Learned estimates of DFT results for materials that may not exist (not calculations).

When GdYV2O8 in I-4m2 (at 300 K) is calculated with ML-DFT (r2SCAN), the isotope-pure lattice thermal conductivity (LTC) is 6.6 W/m·K. We ran ML-r2SCAN+rVV10 on rock-salt NdTe (100)/tetragonal CuInS₂ (101) (remark: this method failed a lab check) and found that its W_sep is 1.17 J/m².